crystal & symmetry & system & theory & result \\
\hline
KNa$_{3}$La$_{4}$Ag$_{8}$As$_{8}$ & C2/m & - & ML-DFT-HSE06 & predicted band gap with SOC 0.54 eV \\
Ta2V2Pt & C2/m & - & ML-DFT-r2SCAN & modulus of elasticity 226 GPa \\
La$_{2}$P & P4/nmm & - & ML-DFT-r2SCAN & C$_{33}$ 102 GPa \\
Ga$_{0.0625}$Al$_{0.9375}$Sb/In$_{0.625}$Al$_{0.375}$As$_{0.8125}$Sb$_{0.1875}$ heterojunction on a (001) GaSb substrate & - & - & ML-HSE06+SOC & predicted band gap E$_{g}$ of In$_{0.625}$Al$_{0.375}$As$_{0.8125}$Sb$_{0.1875}$ 0.69 eV \\
NdMn4Al8 & I4/mmm & - & ML-DFT-r2SCAN & real part of the dielectric function at 633 nm 1.3 \\
Ti$_{6}$CoGa & Pm$\bar{3}$ & - & ML-DFT-r2SCAN & plasmonic quality factor −ε$_{1}$/ε$_{2}$ at 633 nm 0.26 \\
Mn$_{4}$AgZn$_{4}$Al & P4/mmm & - & ML-r2SCAN+rVV10 & absolute spin polarisation at the Fermi level 0.4 % \\
VIr12Zr3 & P4/mmm & - & ML-DFT-r2SCAN & DOS spin polarization at E$_{F}$ 6 % \\
Ba$_{3}$Ra$_{3}$Mn$_{3}$NbSb$_{3}$F$_{13}$ & P4/nmm & at 300 K & ML-DFT-r2SCAN & specific-heat-weighted anharmonic phonon linewidth in percent of frequency 3.09 \\
Mg$_{4}$ZnSn$_{3}$ & P4/mmm & - & ML-DFT-r2SCAN & CIE L* 90.7 \\
Tl2YAuI6 & P1 & - & ML-r2SCAN+rVV10 & energy separation ΔE to the next valence band 0.149 eV \\
Cs$_{2}$KCa$_{3}$H$_{9}$ & R$\bar{3}$m & - & ML-DFT-r2SCAN & m$_{h}$* along c 2.76 mₑ \\